Values estimated by a neural network.

When non-crystalline Ge13Sb21Te66 (at.%) is calculated with ML-r2SCAN with HSE06's shift (remark: a learned potential made the glass; this method failed a lab check), the estimated Tauc bandgap E_g is 0.56 eV.

We ran ML-r2SCAN with HSE06's shift on amorphous Si70Pt30 oxide (remark: a learned potential made the glass; this method failed a lab check) and found that its estimated Tauc bandgap E_g is 4.51 eV.

When non-crystalline SiO2–B2O3–BaO (77.5 mol% SiO2, 12.4 mol% B2O3, 10.1 mol% BaO) is calculated with ML-r2SCAN with HSE06's shift (remark: a learned potential made the glass; this method failed a lab check), the estimated Tauc bandgap E_g is 7.01 eV.

We ran ML-r2SCAN with HSE06's shift on amorphous Si97Zr3 oxynitride with 65% N (remark: a learned potential made the glass; this method failed a lab check) and found that its estimated Tauc bandgap E_g is 4.05 eV.

When non-crystalline SiO2–Al2O3–TiO2–Sc2O3 (63.4 mol% SiO2, 21.1 mol% Al2O3, 12.4 mol% TiO2, 3.1 mol% Sc2O3) is calculated with ML-r2SCAN with HSE06's shift (remark: a learned potential made the glass; this method failed a lab check), the estimated Tauc bandgap E_g is 4.56 eV.

We ran ML-r2SCAN with HSE06's shift on amorphous Pb39Bi39Se22 oxide (remark: a learned potential made the glass; this method failed a lab check) and found that its estimated Tauc bandgap E_g is 3.33 eV.

When non-crystalline ZrO2–SiO2–HfO2–La2O3 (58.2 mol% ZrO2, 25.5 mol% SiO2, 14.3 mol% HfO2, 2 mol% La2O3) is calculated with ML-r2SCAN with HSE06's shift (remark: a learned potential made the glass; this method failed a lab check), the estimated Tauc bandgap E_g is 5.36 eV.

We ran ML-r2SCAN with HSE06's shift on non-crystalline Ti0.67La0.33O0.65N0.79 (remark: a learned potential made the glass; this method failed a lab check) and found that its estimated Tauc bandgap E_g is 3.01 eV.

When non-crystalline Si0.74Al0.26O1.6N0.18 is calculated with ML-r2SCAN with HSE06's shift (remark: a learned potential made the glass; this method failed a lab check), the estimated Tauc bandgap E_g is 6.25 eV.

When non-crystalline GeO2–Nb2O5–TeO2 (75.6 mol% GeO2, 16.3 mol% Nb2O5, 8.1 mol% TeO2) is calculated with ML-r2SCAN with HSE06's shift (remark: a learned potential made the glass; this method failed a lab check), the estimated Tauc bandgap E_g is 4.57 eV.

We ran ML-r2SCAN with HSE06's shift on non-crystalline Te0.7Ba0.3O0.68N0.68 (remark: a learned potential made the glass; this method failed a lab check) and found that its estimated Tauc bandgap E_g is 2.72 eV.

When non-crystalline Si0.71Al0.29O1.3N0.37 is calculated with ML-r2SCAN with HSE06's shift (remark: a learned potential made the glass; this method failed a lab check), the estimated Tauc bandgap E_g is 5.79 eV.

We ran ML-r2SCAN with HSE06's shift on non-crystalline SiO2–P2O5–K2O–Li2O (60.1 mol% SiO2, 19.6 mol% P2O5, 16.8 mol% K2O, 3.5 mol% Li2O) (remark: a learned potential made the glass; this method failed a lab check) and found that its estimated Tauc bandgap E_g is 6.88 eV.

When amorphous Sn79Ni13Al8 oxide is calculated with ML-r2SCAN with HSE06's shift (remark: a learned potential made the glass; this method failed a lab check), the estimated Tauc bandgap E_g is 2.34 eV.

When non-crystalline Hf0.5Lu0.38Si0.12O0.78N0.69 is calculated with ML-r2SCAN with HSE06's shift (remark: a learned potential made the glass; this method failed a lab check), the estimated Tauc bandgap E_g is 3.49 eV.

We ran ML-r2SCAN with HSE06's shift on amorphous Si88P9Y3 oxide (remark: a learned potential made the glass; this method failed a lab check) and found that its estimated Tauc bandgap E_g is 7.40 eV.

We ran ML-r2SCAN with HSE06's shift on non-crystalline Al39As61 (at.%) (remark: a learned potential made the glass; this method failed a lab check) and found that its estimated Tauc bandgap E_g is 2.02 eV.

We ran ML-r2SCAN with HSE06's shift on non-crystalline Ge2Se84S14 (at.%) (remark: a learned potential made the glass; this method failed a lab check) and found that its estimated Tauc bandgap E_g is 1.55 eV.

When non-crystalline Nb2O5–La2O3–BaO (37.7 mol% Nb2O5, 26.2 mol% La2O3, 36.1 mol% BaO) is calculated with ML-r2SCAN with HSE06's shift (remark: a learned potential made the glass; this method failed a lab check), the estimated Tauc bandgap E_g is 4.76 eV.

When non-crystalline SiO2–B2O3–P2O5 (69.3 mol% SiO2, 24.2 mol% B2O3, 6.5 mol% P2O5) is calculated with ML-r2SCAN with HSE06's shift (remark: a learned potential made the glass; this method failed a lab check), the estimated Tauc bandgap E_g is 8.06 eV.

We ran ML-r2SCAN with HSE06's shift on non-crystalline Al2O3–HfO2–La2O3–ZrO2 (42.5 mol% Al2O3, 33.1 mol% HfO2, 15 mol% La2O3, 9.4 mol% ZrO2) (remark: a learned potential made the glass; this method failed a lab check) and found that its estimated Tauc bandgap E_g is 5.79 eV.

When amorphous Ti55Hf33Mg12 oxide is calculated with ML-r2SCAN with HSE06's shift (remark: a learned potential made the glass; this method failed a lab check), the estimated Tauc bandgap E_g is 4.19 eV.

We ran ML-r2SCAN with HSE06's shift on non-crystalline Al0.65Sc0.35O0.6N0.6 (remark: a learned potential made the glass; this method failed a lab check) and found that its estimated Tauc bandgap E_g is 4.02 eV.

When non-crystalline Ge20Te25S55 (at.%) is calculated with ML-r2SCAN with HSE06's shift (remark: a learned potential made the glass; this method failed a lab check), the estimated Tauc bandgap E_g is 1.31 eV.

When amorphous Ta43Bi40Ti17 oxide is calculated with ML-r2SCAN with HSE06's shift (remark: a learned potential made the glass; this method failed a lab check), the estimated Tauc bandgap E_g is 3.97 eV.

When non-crystalline SiO2–Al2O3–P2O5 (92.5 mol% SiO2, 6.5 mol% Al2O3, 1.1 mol% P2O5) is calculated with ML-r2SCAN with HSE06's shift (remark: a learned potential made the glass; this method failed a lab check), the estimated Tauc bandgap E_g is 7.38 eV.

We ran ML-r2SCAN with HSE06's shift on amorphous Hf69Si17Zr14 oxynitride with 50% N (remark: a learned potential made the glass; this method failed a lab check) and found that its estimated Tauc bandgap E_g is 3.35 eV.

We ran ML-r2SCAN with HSE06's shift on non-crystalline TiO2–MgO–WO3 (54 mol% TiO2, 36 mol% MgO, 10 mol% WO3) (remark: a learned potential made the glass; this method failed a lab check) and found that its estimated Tauc bandgap E_g is 4.17 eV.

We ran ML-r2SCAN with HSE06's shift on amorphous Hf51Sc38Au11 oxynitride with 50% N (remark: a learned potential made the glass; this method failed a lab check) and found that its estimated Tauc bandgap E_g is 3.05 eV.

We ran ML-r2SCAN with HSE06's shift on amorphous Sc45Li30Mg25 oxide (remark: a learned potential made the glass; this method failed a lab check) and found that its estimated Tauc bandgap E_g is 5.32 eV.

When non-crystalline ZrO2–Al2O3 (91.9 mol% ZrO2, 8.1 mol% Al2O3) is calculated with ML-r2SCAN with HSE06's shift (remark: a learned potential made the glass; this method failed a lab check), the estimated Tauc bandgap E_g is 5.15 eV.

We ran ML-r2SCAN with HSE06's shift on non-crystalline W0.68Zr0.28Ca0.04O2.19N0.3 (remark: a learned potential made the glass; this method failed a lab check) and found that its estimated Tauc bandgap E_g is 3.70 eV.